Estimates for ideal, clean interfaces

{"formula": "Im-3m Li(100) on Fm-3m Co2FeSi(100)", "xc": "surrogate r²SCAN+rVV10", "ideal work of separation (W_sep) [J/m^2]": 2.48}
{"formula": "P63/mmc LaSeF(10-12) on P21/c As2S3(010)", "xc": "surrogate r²SCAN+rVV10", "ideal work of separation (W_sep) [J/m^2]": 0.48}
{"formula": "SrTl(110) [Pm-3m]/FePt(100) [P4/mmm]", "xc": "surrogate r²SCAN+rVV10", "ideal work of separation (W_sep) [J/m^2]": 2.57}
{"formula": "I4/mmm Pt2Si(101) on P-6m2 ZrTe(10-11)", "xc": "surrogate r²SCAN+rVV10", "ideal work of separation (W_sep) [J/m^2]": 2.9}
{"formula": "R32 Ni3Se2(01-12) on R-3m B(01-12)", "xc": "surrogate r²SCAN+rVV10", "remark": "this method failed a lab check: work of separation", "ideal work of separation (W_sep) [J/m^2]": 2.13}
{"formula": "Zr2InN(10-10) [P63/mmc]/Si(111) [Fd-3m]", "xc": "surrogate r²SCAN+rVV10", "remark": "this method failed a lab check: work of separation", "ideal work of separation (W_sep) [J/m^2]": 2.23}
{"formula": "SrMg(100) [Pm-3m]/PrScO3(100) [Pnma]", "xc": "surrogate r²SCAN+rVV10", "remark": "this method failed a lab check: work of separation", "ideal work of separation (W_sep) [J/m^2]": 1.18}
{"formula": "P4132 Nb3Al2C(100) on P2/c InNbO4(010)", "xc": "surrogate r²SCAN+rVV10", "remark": "this method failed a lab check: work of separation", "ideal work of separation (W_sep) [J/m^2]": 2.46}